Machine-learning estimates, not calculations

formula; symmetry; system; theory; result
BeO; P63mc; vacancy-mediated Hf_Be (V_Be partner) with charge -2, wurtzite; estimated r2SCAN; energy barrier for diffusion (excluding formation) 2.48 eV
Si; -; Re(Si) diffusing via V(Si) carrying total charge 0, diamond-cubic; surrogate HSE06; migration barrier 2.04 eV